Neural-network predictions for materials that may not exist (not simulated directly).

crystal  symmetry  system  method  remark  formation energy (E_F = E_g/2) [eV]
CaSb2O6  #162  As substituting for O, at the defect's most favorable μ limit  ML-r2SCAN with HSE06 band edges  further charges may be stable  4.04
ordered AlP0.25As0.75  #215  As-on-Al antisite, at the defect's most favorable μ limit  ML-r2SCAN+rVV10 with HSE06 band edges  further charges may be stable  1.64